# Values estimated by a neural network (not first-principles results)

Task: estimate the ML-r2SCAN result for Ga3Pb5Br19 (I4cm).
Answer: band gap Eg neglecting spin-orbit coupling (r2SCAN) 3.4 eV

Task: estimate the ML-r²SCAN+rVV10 result for non-crystalline germanium-arsenic-oxygen (12 at.% Ge, 15 at.% As and 73 at.% O) (remark: a learned potential made the glass).
Answer: average coordination number 5

Q: What does ML-r2SCAN give for NO3SBF4 (P-1)?
A: The predicted energy gap including spin-orbit interaction is 2.7 eV.

Q: What does ML-r2SCAN give for Al2Sn3Ge14Ru11 (P3m1)?
A: The elastic tensor component C44 is 78 GPa.

Task: estimate the ML-r²SCAN shifted to the HSE06 gap result for AlMgIO6 (P42nm).
Answer: absorption coefficient at 589 nm from direct transitions 0 per μm

Task: estimate the ML-r2SCAN result for Y2Ni3Ga6 (P-62m).
Answer: magnetisation μ0M 0.03 T

Task: estimate the ML-r2SCAN result for Bi2Ag3Ga2LiO8 (P-3m1).
Answer: electron-polaron mass m_pol 0.7 m_0

Q: What does ML-r²SCAN shifted to the HSE06 gap give for Ta4Ag2O11 (R-3c)?
A: The ordinary index no at 589 nm (E ⊥ c) is 2.3.

Task: estimate the ML-r2SCAN result for ZnPt6Ru (P4/mmm).
Answer: ωp,max 4.9 eV

Q: What does ML-r2SCAN give for Mg4SiSnBi2Pd8 (Cm)?
A: The T_lum (film thickness 10 nm) is 30 %.

Task: estimate the ML-r2SCAN result for BiAg2CuAlMgF12 (C2/c) (at 300 K).
Answer: heat-capacity-weighted anharmonic phonon linewidth as a percentage of frequency 6.3

Task: estimate the ML-r²SCAN+U result for strontium chromate (SrCrO4) (P21/m).
Answer: AU 3

Q: What does ML-r2SCAN give for Sm3Th7N2 (Cmmm)?
A: The optical reflectivity R at 650 nm is 68 %.

Q: What does ML-r2SCAN give for FeBPt6 (I4/mmm)?
A: The elastic tensor component C44 is 66 GPa.

Q: What does ML-r2SCAN give for BiF3 (R-3c)?
A: The predicted derivative of the smallest direct gap with respect to ln V is 0.2 eV.

Q: What does ML-r2SCAN give for Sr3Mg2P2Pt9 (Pm)?
A: The smallest principal plasma frequency is 2.0 eV.